Surrogate-model predictions

Compound; Symmetry; System; Method; Remark; Result
wurtzite AlN; -; nearest-neighbor pair of Y replacing an Al atom and an As_N substitution; ML-estimated HSE06; shallow levels aren't counted; +1/0 level, VBM-referenced 1.59 eV
HfO2; Pca21; Nb replacing a Hf atom paired with an O_i interstitial; ML-HSE06; shallow levels aren't counted; transition level above valence band (+2/+1) 0.65 eV
alpha-Al2O3; -; one Sc atom in place of a host Al atom paired with N on the O sublattice at nearest-neighbour distance; ML-predicted HSE06; shallow levels aren't counted; thermodynamic charge transition level (+3/+1) from the valence band 1.04 eV
2H-MoS2; -; germanium at a molybdenum site paired with scandium in place of one molybdenum atom; ML-estimated HSE06; shallow levels aren't counted; ε(-1/-2) above the valence band maximum 0.52 eV